Properties predicted by machine learning (not calculations)

monolayer InSe on As(0001) by ML-r2SCAN+rVV10 with HSE06 band edges (remark: this method failed a lab check) → Schottky barrier height for electrons 0.51 eV
palladium(111)/1L-WSSe (S side down) by ML-r2SCAN+rVV10 with HSE06 band edges (remark: this method failed a lab check) → Schottky barrier height for electrons 0.90 eV
titanium nitride (100)/1L-PdSe₂ by ML-r2SCAN+rVV10 with HSE06 band edges (remark: this method failed a lab check) → Schottky barrier height for electrons 0.66 eV
titanium disulfide/1L-WS₂ by ML-r2SCAN+rVV10 with HSE06 band edges (remark: this method failed a lab check) → Schottky barrier height for electrons 1.90 eV
copper(111)/1L-ZrSe₂ by ML-r2SCAN+rVV10 with HSE06 band edges (remark: this method failed a lab check) → Schottky barrier height for electrons 0.22 eV
arsenic(011̄2)/1L-SnSe by ML-r2SCAN+rVV10 with HSE06 band edges (remark: this method failed a lab check) → Schottky barrier height for electrons 1.02 eV
nickel disilicide (111)/1L-Sb₂Te₃ by ML-r2SCAN+rVV10 with HSE06 band edges (remark: this method failed a lab check) → Schottky barrier height for electrons -0.16 eV
tantalum nitride (100)/1L-PdSe₂ by ML-r2SCAN+rVV10 with HSE06 band edges (remark: this method failed a lab check) → Schottky barrier height for electrons 0.98 eV
nickel disilicide (111)/1L-ZrNCl by ML-r2SCAN+rVV10 with HSE06 band edges (remark: this method failed a lab check) → Schottky barrier height for electrons 0.25 eV
tungsten disilicide (110)/1L-SnSe₂ by ML-r2SCAN+rVV10 with HSE06 band edges (remark: this method failed a lab check) → Schottky barrier height for electrons 0.11 eV
iridium ditelluride/1L-MoSSe (Se side down) by ML-r2SCAN+rVV10 with HSE06 band edges (remark: this method failed a lab check) → Schottky barrier height for electrons 1.16 eV
cobalt(101̄0)/1L-antimonene by ML-r2SCAN+rVV10 with HSE06 band edges (remark: this method failed a lab check) → Schottky barrier height for electrons 0.90 eV